Properties predicted by machine learning for known or invented materials (not calculations):

With ML-DFT-r2SCAN, we obtain for Sr3Ca3YCuSi5Ge2 (space group P1) (remark: probably metallic, and in good metals electrons carry most of the heat) a κ_ph,min of 0.76 W/(m·K).
With ML-DFT-r2SCAN, we obtain for Ba8AlRh7Au32 (space group C2/m) (remark: probably metallic, and in good metals electrons carry most of the heat) a κ_ph,min of 0.43 W/(m·K).